Approximate values from a learned model for possibly hypothetical materials (not first-principles results)

[ML-HSE06+D3] rhombohedral ScAlCr2S6 in R3, rhombohedral: predicted electronic band gap = 1.93 eV
[ML-HSE06] CaRhF6 in C2/m: predicted electronic band gap = 2.31 eV